Estimated by a model fitted to DFT

{"formula": "Pm-3m CuAu3(111) on P-6m2 WC(10-10)", "xc": "estimated r2SCAN+rVV10", "work of separation W_sep [J/m2]": 2.44}
{"formula": "hexagonal Y₅Ge₃(101̄0)/hexagonal Nb₃Se₄(101̄0) junction", "xc": "estimated r2SCAN+rVV10", "work of separation W_sep [J/m2]": 2.09}